Learned estimates of DFT results for possibly hypothetical materials (not first-principles results)

With ML-r²SCAN, we obtain for Ga3ZnGe2 (P4/mmm) an interband imaginary permittivity ε″ at 1 eV of 67.

With ML-r²SCAN, we obtain for TiCoNiIr (Imma) an interband imaginary permittivity ε″ at 1 eV of 34.5.

Calculations on TbNi3Cu2 (P6/mmm) with ML-r²SCAN yield an interband imaginary permittivity ε″ at 1 eV of 46.8.

With ML-r²SCAN, we obtain for Ca3Ag2Sn (P-3m1) an interband imaginary permittivity ε″ at 1 eV of 35.5.